Estimates, from a fitted model

Columns: ML-estimated lattice thermal conductivity [W/(m K)]; ML-estimated bulk modulus [GPa]; ML-estimated average volume per atom [Å³]; ML-estimated ΔH_f [eV/atom]
Cu₃SnP₇ is 3.9 79 17.91 -0.16
SrCr6GeSb3As5 is 2.9 75 19.41 -0.35
Pr0.9Fe4As10.2P1.8 is 3.6 128 16.42 -0.40
FeAl3 is 4.5 108 14.74 -0.28
Ca₀.₈₈₂Yb₀.₀₉₈Sb₁₂.₀₈Ru₄ is 1.6 99 23.4 -0.31
Pr0.9Fe3.6Os0.4Sb12 is 1.2 92 22.5 -0.21
YSbTe is 3.2 66 27.7 -1.27
Cs₀.₉V₀.₁S is 0.46 15.4 37.7 -1.22
NdHfCoCuAs₃ is 2.9 98 18.28 -0.87
Na₀.₂₅Ag₀.₇₅SnTe₂ [I-42d, #122] is 0.37 36.3 29.6 -0.29
TaRhPb is 7.3 152 19.82 -0.24
RbDySe₂ [R-3m, #166] is 2.5 39.8 30.2 -1.97
Yb₂InI₂ is 1.6 25.0 34.9 -1.29
Ca3GaSb3 is 1.3 41.3 29.4 -0.92
Sc₀.₈Eu₀.₂Pd₃Se₄ [Pm-3n, #223] is 2.1 98 20.0 -0.81
Sr₉CuNi₈As₃ is 2.2 47.2 24.0 -0.42